Estimates from a network trained on simulations for real and hypothetical materials (not calculations).

amorphous Hf55Ti26N19 oxide by ML-r2SCAN+rVV10 (remark: a learned potential made the glass) -> formation energy per atom -3.32 eV/atom
Eu2IrGa3 [P63/mmc] by ML-r2SCAN -> ΔEf -0.71 eV/atom
SrPd5(10-10) [P6/mmm]/TiO2(100) [P4_2/mnm] interface by ML-r2SCAN+rVV10 (remark: this method failed a lab check) -> work of separation per unit area 1.23 J/m^2
ordered Sc0.5Al0.5N [Pmc2_1, No. 26], N-on-Sc antisite defect by ML-r2SCAN with HSE06 band edges (remark: further charges may be stable) -> (0/-) acceptor level above the valence band 2.37 eV
Zr7Ti3N12 [P-62m], (11-20) surface by ML-RPBE -> ΔE_OH* (RPBE) -1.59 eV
Ba4Mn2TiSbO11 [I41md] by ML-HSE06 -> estimated Eg 1.43 eV
CoBaN3 [C2/m, No. 12] by ML-r2SCAN -> ΔEf -0.39 eV/atom
Ca2Zn3Ge [Pmm2] by ML-r2SCAN -> free-carrier plasma frequency 4.62 eV
SbSiTe3 [R-3, No. 148], interstitial H, in the growth that favours it most by ML-r2SCAN+rVV10 with HSE06 band edges (remark: further charges may be stable) -> E_form (EF at midgap) 1.31 eV
monolayer BiOI on Cu3Au(111) by ML-r2SCAN+rVV10 with HSE06 band edges (remark: this method failed a lab check) -> Schottky barrier to the conduction band -0.45 eV
amorphous Ge38Mg25Se15Te22 by ML-r2SCAN+D3 (remark: a learned potential made the glass) -> formation energy per atom -0.45 eV/atom
HfAgRbS3 [P2_1/m, No. 11] by ML-r2SCAN, quasi-harmonic to first order -> mean linear thermal expansion coefficient at 300 K from r2SCAN 19.0 ppm/K